Formula; Space group; System; Method; Remark; Result
MnVIrPd9; P4/mmm; -; ML-DFT (r2SCAN); -; C13 158 GPa
monoclinic ZnScO5As; C2/c, no. 15; 300 K; ML-DFT (r2SCAN); -; v_median of heat-carrying phonons 2.76 km/s
Pd3Sn/AlN (10-10); -; -; ML-r2SCAN with HSE06 band edges; this method failed a lab check; p-type SBH 2.44 eV
orthorhombic RuNaCl2OF2; Immm, no. 71; -; ML-r2SCAN+rVV10 and HSE06; -; strongest infrared line wavenumber 770 cm^-1